Calculated results with some random noise added

[approximate DFT-HSE06] monoclinic ZrO2 (P21/c), La on Zr's site next to Ti on Zr's site: binding energy (positive if they attract) (La_Zr(-1) + Ti_Zr(0) → La_Zr–Ti_Zr(-1)) = -0.02 eV
[approximate DFT-HSE06] ferroelectric orthorhombic hafnia, Ta–Sr defect pair (Ta(Hf)–Sr(Hf)): binding energy (positive if they attract) (Sr_Hf(-2) + Ta_Hf(0) → Sr_Hf–Ta_Hf(-2)) = 0.4 eV
[approximate DFT-HSE06] gallium nitride, F–C defect pair (F(N)–C(Ga)): binding energy (positive if they attract) (C_Ga(+1) + F_N(+1) → C_Ga–F_N(+2)) = 1.86 eV
[approximate DFT-HSE06] gallium antimonide, Te–Be defect pair (Te(Sb)–Be(Ga)): binding energy (positive if they attract) (between neutral defects) = 1.44 eV